Estimated by a model fitted to DFT

Compound, Space group, Case, Theory, Remark, Result
MgO, Fm-3m, single Nb atom replacing Mg in the first coordination shell of Al substituting for Mg, surrogate HSE06, -, binding energy with pair and constituents neutral 0.39 eV
β-Si3N4, -, Zr at a site normally held by Si and substitutional Fe on the Si site side by side, surrogate HSE06, -, binding energy of the neutral pair 0.33 eV
rhombohedral LiTaO3, -, "interstitial Si atoms, q = 0", estimated r2SCAN, -, migration barrier 1.02 eV
"hafnon, HfSiO4", -, manganese on the silicon site next to interstitial fluorine, ML-predicted HSE06, -, charge-conserving binding energy for Mn_Si(-3) + F_i(-1) → Mn_Si–F_i(-4) -0.44 eV
monoclinic HfO2, -, interstitial Fe atom and a single Mn atom replacing Hf on neighbouring sites, ML-HSE06, shallow levels aren't counted, thermodynamic charge transition level (+3/+2) from the valence band 1.26 eV
4H-SiC, -, N on Si's site next to P on C's site, ML-estimated HSE06, shallow levels aren't counted, thermodynamic +2/+1 level above the valence band 1.14 eV
"SiGe, ordered as zinc blende (the real alloy is random)", -, complex of the Al-on-Ge substitution and F occupying one Si site at nearest-neighbour separation, ML-predicted HSE06, shallow levels aren't counted, charge transition level (0/-1) below the conduction band minimum 0.13 eV
wurtzite AlN, P63mc, Mg on Al's site next to interstitial Mn, ML-predicted HSE06, -, complex binding energy for total charge 0 0.93 eV
anatase TiO2, I41/amd, P_Ti-V_O complex, ML-HSE06, shallow levels aren't counted, +3/+1 charge-state transition energy above the VBM 3.36 eV
BAs, F-43m, "Pt in interstitial configuration [+1], zinc-blende", estimated HSE06, -, migration enthalpy 1.3 eV
wurtzite GaN, -, Mo-on-Ga substitution paired with Sc on the Ga sublattice at nearest-neighbour distance, surrogate HSE06, -, "binding energy, neutral complex from neutral partners 0.15 eV"
rock-salt TiC, -, Re on the Ti site paired with a Ti vacancy, estimated r2SCAN, -, energy barrier for diffusion (excluding formation) 5.1 eV